Learned estimates of DFT results (not calculations).

When Ca2BiTiO6 [P21/c] is calculated with ML-r²SCAN+rVV10, the K$_0$ is 154 GPa.
When the (101) surface of MgAg$_3$Al$_2$ [Pnma] is calculated with an ML model of the study of adsorption in HSE06+D4 (starting from r²SCAN's structures), the energy change on hydrogen adsorption using the HSE06 hybrid functional with Grimme's D4 dispersion is -0.2 eV.
When Ce$_3$Al$_2$InRh$_3$ [I$\bar{4}$] is calculated with ML-GGA-PBEsol, the bulk resistivity at room temperature is 158 uOhm cm.
We ran ML-HSE on AgSbZrTeSe$_2$ [Cmcm] and found that its estimated VBM–CBM gap is 0.1 eV.
We ran ML-r²SCAN+rVV10 on the (10$\bar{1}$) surface of AgMo$_6$Te$_6$ [C2/m] and found that its electron work function is 5.0 eV.
We ran ML-r²SCAN+rVV10 on Sr$_2$Cu$_2$In [Immm] and found that its K$_0$ is 43 GPa.
We ran ML-HSE06 + SOC on the interface of In$_{0.375}$Ga$_{0.625}$As$_{0.375}$Sb$_{0.625}$ with In$_{0.0625}$Ga$_{0.9375}$As$_{0.125}$Sb$_{0.875}$ on GaSb(001) (remark: this method failed a lab check) and found that its valence band offset of In$_{0.375}$Ga$_{0.625}$As$_{0.375}$Sb$_{0.625}$ with respect to In$_{0.0625}$Ga$_{0.9375}$As$_{0.125}$Sb$_{0.875}$ is -0.1 eV.
We ran ML-r²SCAN+rVV10 on K2Sr7Te8 [P-3m1] and found that its shear modulus of elasticity is 20 GPa.
We ran ML-r²SCAN and HSE06 on Na$_3$RhO$_6$ [Cmc2$_1$] and found that its static dielectric constant ε$_0$ is 9.
When Er3Si5 on ZnO(10-10) is calculated with ML-r²SCAN, the interfacial energy is -3.6 J/m2.
When the (100) surface of Bi3Fe2BO9 [Cc] is calculated with ML-r²SCAN+U, the surface energy γ is 0.8 J/m2.
When Cu2MgSiTe3Sb [Cm] is calculated with ML-r²SCAN and r²SCAN+rVV10, the electronic part of the relative permittivity (ε$_{el}$) is 11.
When the interface of In$_{0.0625}$Ga$_{0.9375}$As$_{0.625}$Sb$_{0.375}$ with GaAs$_{0.375}$Sb$_{0.625}$ on AlP(001) is calculated with ML-HSE06 + SOC (remark: this method failed a lab check), the valence band offset of In$_{0.0625}$Ga$_{0.9375}$As$_{0.625}$Sb$_{0.375}$ with respect to GaAs$_{0.375}$Sb$_{0.625}$ is -0.2 eV.
When pyrochlore Ca$_2$Nb$_2$O$_7$ is calculated with ML-HSE (remark: without LO-TO splitting), the highest optical phonon frequency at Γ is 898 cm-1.
We ran ML-r²SCAN on Ba$_3$Nb$_2$O$_8$ [R$\bar{3}$] and found that its ε$_{elec}$ from r2SCAN is 3.4.
When Ca$_2$Ga$_2$O$_5$ [Ima2] is calculated with ML-r²SCAN+U, the effective mass of electrons is 0.4 m0.
We ran ML-r²SCAN+rVV10 on single-layer SnSe contacted by Ir(100) and found that its unrelaxed separation energy per unit area is 2.9 J/m2.
When Li$_3$LaAl$_2$Zn$_2$Cu$_3$ [Pmmm] is calculated with ML-r²SCAN, the shear modulus of elasticity is 38 GPa.
We ran ML-HSE on V$_{Ni}$ in NiSiSe$_3$ [C2/m] (remark: further charges may be stable) and found that its (0/−1) defect level above the top of the valence band is 0.7 eV.
When K$_2$Rb$_4$Ti$_3$As$_6$ [Cmmm] is calculated with ML-GW (G0W0@r²SCAN), the estimated VBM–CBM gap is 1.1 eV.
When a-Te$_{0.53}$Se$_{0.26}$Si$_{0.18}$Ge$_{0.03}$ is calculated with ML-HSE (remark: a learned potential made the glass), the estimated band gap excluding tail states is 1.7 eV.
We ran ML-r²SCAN+rVV10 with HSE06 band edges on single-layer Sb$_2$Te$_3$ contacted by PtTe (remark: this method failed a lab check) and found that its electron barrier height is 0.2 eV.
When the (11$\bar{2}$3) surface of Mg$_2$Rh$_3$Fe [R$\bar{3}$m] is calculated with ML-r²SCAN, the electron work function is 4.2 eV.
When amorphous ZnTiO3 on 4H-SiC is calculated with ML-r²SCAN with hybrid band edges (remark: a learned potential made the glass; this method failed a lab check), the conduction band offset of ZnTiO$_3$ with respect to 4H-SiC is -0.2 eV.
We ran ML-r²SCAN on the (2$\bar{1}$$\bar{1}$2) surface of As$_6$O [P$\bar{3}$1m] and found that its surface energy γ is 0.2 J/m2.
We ran ML-r²SCAN+rVV10 on the (021) surface of Tl$_2$Pb$_2$Te$_3$ [C2/c] and found that its surface energy γ is 0.3 J/m2.
We ran ML-r²SCAN+rVV10 on Sn$_2$BiSb$_{11}$Te [P3m1] and found that its plasma frequency is 2.2 eV.
When C$_8$H$_{18}$I$_4$Si$_2$ [P$\bar{1}$] is calculated with ML-HSE, the estimated VBM–CBM gap is 3.7 eV.
We ran ML-r²SCAN on Li$_4$BeMgSn$_2$S$_8$ [P1] and found that its ε$_{elec}$ from r2SCAN is 4.5.
When Ag$_{10}$Pb$_6$C$_9$O$_{10}$ [P$\bar{1}$] is calculated with ML-r²SCAN, the static dielectric constant ε$_0$ is 20.
We ran ML-r²SCANh on Li$_9$Co$_2$P$_3$O$_{15}$ [P1] and found that its electronic part of the relative permittivity (ε$_{el}$) is 2.7.
When Ga$_2$MoO$_6$ [P2/c] is calculated with ML-r²SCAN, the static dielectric constant ε$_0$ is 33.